Formula; Space group; Case; Theory; Remark; Result
amorphous Te57Si27Ga16; -; -; ML-r2SCAN+D3; a learned potential made the glass; formation energy -0.08 eV/atom
Na2LiCuF6; P2_1/c; -; ML-r²SCAN; -; electron effective mass 17.5 m_e
bilayer MnTe2; -; -; ML-r2SCAN+rVV10; this method failed a lab check; work of separation 0.384 J/m²
CsSr2CeO5; Immm; -; ML-r²SCAN; -; estimated band gap 1.14 eV
amorphous Si0.8Mg0.2O1.24N0.37; -; -; ML-r²SCAN; a learned potential made the glass; static dielectric constant 6.17
CsYCdS3; Cmcm; -; ML-r2SCAN+rVV10; -; estimated band gap 3.13 eV
Ca3Y2UN6; C2/m; -; ML-r²SCAN; -; static dielectric constant 28.6
Ca3SnO(110) (Pm-3m) with a NbSe2(0001) (P6_3/mmc) overlayer; -; -; ML-r2SCAN+rVV10; this method failed a lab check; work of separation 1.46 J/m²
IrO2(110) (P4_2/mnm) on top of InSe(0001) (R3m); -; -; ML-r2SCAN+rVV10 with HSE06 band edges; this method failed a lab check; electron barrier 0.62 eV
Am2MnCu15SbO25; Imma; -; ML-r2SCAN+U; -; formation energy -1.22 eV/atom
Mo8P5 on AlGaN2(0001); -; -; ML-r²SCAN; -; interface energy 1.74 J/m²
KTlMo2O8; P-3m1; oxygen vacancy hopping, ion charge: -2, path: the easiest; ML-r2SCAN on a learned potential's paths; -; migration barrier 0.70 eV
Sr(111)–Ga2O3(0001) (corundum type) interface; -; -; ML-r2SCAN+rVV10; this method failed a lab check; work of separation 2.15 J/m²
Ta3N5(001) (Cmcm)/AgInS2(101) (I-42d) interface; -; -; ML-r2SCAN+rVV10 with HSE06 band edges; -; valence offset (film less substrate) -0.28 eV
RbLaIn4I8; P1; -; ML-r2SCAN+rVV10; -; electron effective mass 3.2 m_e
LiZnN; P21/c; Fe on Li's site; ML-r2SCAN with HSE06 band edges; further charges may be stable; transition level above valence band (+1/0) 1.83 eV